## In₀.₂₅Al₀.₄₃₇₅Ga₀.₃₁₂₅N/In₀.₂₅Al₀.₇₅N interface (substrate: ZnO(0001))
ML-HSE06 + SOC results
remark: this method failed a lab check
valence band offset ΔE_v (positive if lower in the second layer): 0.13 eV

## GaSb/In₀.₀₆₂₅Ga₀.₉₃₇₅As interface (substrate: GaAs(001))
ML-HSE06 + SOC results
remark: this method failed a lab check
valence band offset ΔE_v (positive if lower in the second layer): 1.13 eV

## In₀.₄₃₇₅Ga₀.₅₆₂₅As₀.₄₃₇₅Sb₀.₅₆₂₅/InP interface (substrate: GaSb(110))
ML-HSE06 + SOC results
remark: this method failed a lab check
valence band offset ΔE_v (positive if lower in the second layer): 0.66 eV

## Ge₀.₉₃₇₅Sn₀.₀₆₂₅/In₀.₉₃₇₅Ga₀.₀₆₂₅As interface (substrate: InAs₀.₅₆₂₅P₀.₄₃₇₅(001))
ML-HSE06 + SOC results
remark: this method failed a lab check
valence band offset ΔE_v (positive if lower in the second layer): 0.64 eV

## In₀.₅₆₂₅Al₀.₄₃₇₅As/Al₀.₇₅Ga₀.₂₅Sb interface (substrate: InP(110))
ML-HSE06 + SOC results
remark: this method failed a lab check
valence band offset ΔE_v (positive if lower in the second layer): -0.84 eV

## Hg₀.₆₂₅Zn₀.₃₇₅S/AlAs interface (substrate: GaAs₀.₆₈₇₅Sb₀.₃₁₂₅(001))
ML-HSE06 + SOC results
remark: this method failed a lab check
valence band offset ΔE_v (positive if lower in the second layer): -0.45 eV

## GaSb/In0.0625Al0.625Ga0.3125N on GaN(0001)
ML-HSE06 + SOC results
remark: this method failed a lab check
valence band offset ΔE_v (positive if lower in the second layer): 2.36 eV

## Al₀.₇₅Ga₀.₂₅As/In₀.₆₂₅Al₀.₃₁₂₅Ga₀.₀₆₂₅As₀.₅P₀.₅ interface (substrate: AlAs₀.₁₈₇₅P₀.₈₁₂₅(110))
ML-HSE06 + SOC results
remark: this method failed a lab check
valence band offset ΔE_v (positive if lower in the second layer): -0.22 eV

## In0.375Al0.125Ga0.5As0.9375P0.0625/AlAs0.125P0.875 on In0.125Ga0.875As(001)
ML-HSE06 + SOC results
remark: this method failed a lab check
valence band offset ΔE_v (positive if lower in the second layer): 0.77 eV

## Al0.25Ga0.75As0.6875P0.3125/AlAs0.8125Sb0.1875 on GaAs(001)
ML-HSE06 + SOC results
remark: this method failed a lab check
valence band offset ΔE_v (positive if lower in the second layer): -0.06 eV

## InAs₀.₇₅P₀.₂₅/GaAs₀.₃₁₂₅Sb₀.₆₈₇₅ interface (substrate: AlSb(110))
ML-HSE06 + SOC results
remark: this method failed a lab check
valence band offset ΔE_v (positive if lower in the second layer): -0.54 eV

## In0.75Al0.0625Ga0.1875P/GaAs0.9375Sb0.0625 on GaAs(001)
ML-HSE06 + SOC results
remark: this method failed a lab check
valence band offset ΔE_v (positive if lower in the second layer): -0.52 eV

## MgS₀.₇₅Se₀.₀₆₂₅Te₀.₁₈₇₅/GaAs₀.₅Sb₀.₅ interface (substrate: InP(001))
ML-HSE06 + SOC results
remark: this method failed a lab check
valence band offset ΔE_v (positive if lower in the second layer): -1.82 eV

## Al₀.₁₈₇₅Ga₀.₈₁₂₅As/In₀.₁₈₇₅Ga₀.₈₁₂₅P interface (substrate: GaAs₀.₃₇₅P₀.₆₂₅(001))
ML-HSE06 + SOC results
remark: this method failed a lab check
valence band offset ΔE_v (positive if lower in the second layer): 0.50 eV

## GaP₀.₆₂₅Sb₀.₃₇₅/In₀.₇₅Ga₀.₂₅As₀.₁₈₇₅P₀.₈₁₂₅ interface (substrate: InP(110))
ML-HSE06 + SOC results
remark: this method failed a lab check
valence band offset ΔE_v (positive if lower in the second layer): 0.59 eV

## Hg0.375Zn0.625S0.3125Te0.6875/In0.0625Al0.9375Sb on In0.75Ga0.25As(110)
ML-HSE06 + SOC results
remark: this method failed a lab check
valence band offset ΔE_v (positive if lower in the second layer): -0.53 eV

## In₀.₅₆₂₅Ga₀.₄₃₇₅As₀.₇₅Sb₀.₂₅/Zn₀.₃₇₅Mg₀.₆₂₅Se₀.₈₇₅Te₀.₁₂₅ interface (substrate: InP(001))
ML-HSE06 + SOC results
remark: this method failed a lab check
valence band offset ΔE_v (positive if lower in the second layer): 1.48 eV

## In₀.₄₃₇₅Al₀.₃₇₅Ga₀.₁₈₇₅As/AlSb interface (substrate: InP(001))
ML-HSE06 + SOC results
remark: this method failed a lab check
valence band offset ΔE_v (positive if lower in the second layer): -0.65 eV

## In₀.₆₈₇₅Al₀.₃₁₂₅As/ZnTe interface (substrate: GaSb(001))
ML-HSE06 + SOC results
remark: this method failed a lab check
valence band offset ΔE_v (positive if lower in the second layer): 0.03 eV

## Zn₀.₈₇₅Cd₀.₁₂₅S₀.₆₂₅Te₀.₃₇₅/GaAs₀.₈₁₂₅P₀.₁₈₇₅ interface (substrate: InP(001))
ML-HSE06 + SOC results
remark: this method failed a lab check
valence band offset ΔE_v (positive if lower in the second layer): -0.53 eV

## Al₀.₅₆₂₅Ga₀.₄₃₇₅As/In₀.₁₂₅Ga₀.₈₇₅As₀.₉₃₇₅P₀.₀₆₂₅ interface (substrate: InP(001))
ML-HSE06 + SOC results
remark: this method failed a lab check
valence band offset ΔE_v (positive if lower in the second layer): -0.27 eV

## Ge/Al0.125Ga0.875As on GaAs(001)
ML-HSE06 + SOC results
remark: this method failed a lab check
valence band offset ΔE_v (positive if lower in the second layer): 0.65 eV

## CdS₀.₄₃₇₅Se₀.₃₁₂₅Te₀.₂₅/GaSb interface (substrate: ZnTe(001))
ML-HSE06 + SOC results
remark: this method failed a lab check
valence band offset ΔE_v (positive if lower in the second layer): -1.25 eV

## Al₀.₉₃₇₅Ga₀.₀₆₂₅As₀.₁₈₇₅P₀.₈₁₂₅/AlAs interface (substrate: Al₀.₅₆₂₅Ga₀.₄₃₇₅As(110))
ML-HSE06 + SOC results
remark: this method failed a lab check
valence band offset ΔE_v (positive if lower in the second layer): -0.23 eV